Estimates, from a fitted model

For each compound: ML-estimated Young's modulus [GPa]; ML-estimated thermal conductivity [W/(m K)]; ML-estimated formation enthalpy [eV per atom]; ML-estimated volume per atom [Å³]
Nb3Ti7N3O7: 308 9.8 -2.36 11.00
Si0.93Ge0.07C: 429 139 -0.34 10.52
MoSc2C3: 320 18.3 -0.61 11.69
AgCo3O: 156 14.2 -0.31 11.78
V2CS: 270 20.3 -0.78 11.52
BaGe2O5: 117 2.95 -2.37 14.06
Pt5LuP: 211 18.4 -0.83 15.80
CrTiTaHfNiB5 [Fm-3m, No. 225]: 421 11.5 -0.78 10.28
Lu2Br17: 12.0 0.72 -0.97 34.8
Ta0.82Hf0.18C0.82: 445 24.0 -0.80 12.10
Hf3BCN: 415 29.6 -1.35 12.41
Cu6Ge5: 123 37.3 -0.02 14.67
Ti0.46Zr0.54B2: 545 106 -1.08 9.42
Ni16Mn6Ge7: 135 12.3 -0.33 12.34
InCdAgSe3: 38.6 0.81 -0.55 27.6
Fe2Ti4NiCu5O16: 170 2.64 -2.03 10.48
V4Ti6B7N3: 459 32.8 -1.18 9.74
Co0.99Rh0.01: 207 134 -0.02 11.09
Ca3Al2Si3: 88 6.2 -0.46 23.2
PbPrLi: 75 1.92 -0.66 26.0
Ti0.36Nb0.0086Ta0.4214V0.21C: 503 18.9 -0.80 10.49
Fe3N1.07C0.03 [P6_322, No. 182]: 194 8.6 -0.08 10.23
Ti0.28Ta0.69V0.0285Nb0.0015C: 515 29.9 -0.81 10.79
Na2Ga0.03Ge0.97Se3 [Imm2, No. 44]: 25.3 0.82 -0.88 26.4
CrAs0.85Sb0.15 [P6_3/mmc, No. 194]: 159 4.64 -0.28 16.25